Properties predicted by machine learning

At the ML-r2SCAN+rVV10 level, La2HgS4 in #12 shows an estimated derivative of the band gap with respect to ln V of 2.2 eV.
According to ML-DFT-r2SCAN, NiAg2PdF6 in #12 has an estimated derivative of the band gap with respect to ln V of 1.9 eV.
According to ML-r2SCAN+U, Mn3O4F2 in #7 has an estimated derivative of the band gap with respect to ln V of 0.1 eV.
According to ML-r2SCAN+U, NdIn3(BO3)4 in #155 (remark: 4f levels left out) has an estimated derivative of the band gap with respect to ln V of -7.8 eV.
At the ML-DFT-r2SCAN level, CsHoW2O8 in #13 (remark: 4f levels left out) shows an estimated derivative of the band gap with respect to ln V of -0.3 eV.
At the ML-r2SCAN+U level, Cs2NiSe6 in #225 shows an estimated derivative of the band gap with respect to ln V of 1.4 eV.
At the ML-r2SCAN+U level, Y2HfMnO6 in P-3 shows an estimated derivative of the band gap with respect to ln V of 4.5 eV.
According to ML-r2SCAN+rVV10, sulvanite-type copper tantalum telluride has an estimated derivative of the band gap with respect to ln V of 1.6 eV.
At the ML-r2SCAN+rVV10 level, C4H7O2Zr in #4 shows an estimated derivative of the band gap with respect to ln V of 0.8 eV.
According to ML-DFT-r2SCAN, AgTa(BO3)2 in #2 has an estimated derivative of the band gap with respect to ln V of 3.1 eV.
At the ML-DFT-r2SCAN level, BaLa2O4 in #10 shows an estimated derivative of the band gap with respect to ln V of 1.3 eV.
At the ML-r2SCAN+U level, Mg2TiCd4CuO9 in #1 shows an estimated derivative of the band gap with respect to ln V of 0.6 eV.
At the ML-DFT-r2SCAN level, BiRh3F12 in #5 shows an estimated derivative of the band gap with respect to ln V of -1.4 eV.
At the ML-r2SCAN+U level, Sr2Zr4MnCdO12 in #25 shows an estimated derivative of the band gap with respect to ln V of 4.5 eV.
At the ML-r2SCAN+rVV10 level, Rb2Bi4S7 in #15 shows an estimated derivative of the band gap with respect to ln V of 1.1 eV.
According to ML-DFT-r2SCAN, CdRh2(SeO3)4 in #13 has an estimated derivative of the band gap with respect to ln V of -1.9 eV.
According to ML-r2SCAN+rVV10, C8H8Br2CoN2In2 in P-1 has an estimated derivative of the band gap with respect to ln V of 0.4 eV.
At the ML-r2SCAN+rVV10 level, C10H13O11La in #1 shows an estimated derivative of the band gap with respect to ln V of 0.7 eV.
At the ML-r2SCAN+U level, Ho6ErMn4Zn3O21 in #14 (remark: 4f levels left out) shows an estimated derivative of the band gap with respect to ln V of -0.4 eV.
At the ML-DFT-r2SCAN level, Ag2F5 in P-1 shows an estimated derivative of the band gap with respect to ln V of 0.4 eV.
At the ML-DFT-r2SCAN level, In2GaP3O12 in #176 shows an estimated derivative of the band gap with respect to ln V of -5.4 eV.
At the ML-DFT-r2SCAN level, Rh2SnF8 in #12 shows an estimated derivative of the band gap with respect to ln V of -0.2 eV.
At the ML-DFT-r2SCAN level, MgAl4Se7 in #31 shows an estimated derivative of the band gap with respect to ln V of -0.2 eV.
According to ML-DFT-r2SCAN, GaZrSbO6 in #163 has an estimated derivative of the band gap with respect to ln V of -6.7 eV.